Surrogate-model predictions

crystal  symmetry  case  theory  remark  result
ZnSe  F-43m  -1 state of Ti on the Zn site paired with a Zn vacancy, zinc-blende  ML-estimated r2SCAN  -  migration barrier 1.58 eV
2H-AlN  -  single O interstitial and the Re_Al substitutional defect on neighbouring sites  estimated HSE06  shallow levels aren't counted  thermodynamic charge transition level (+2/+1) from the valence band 1.42 eV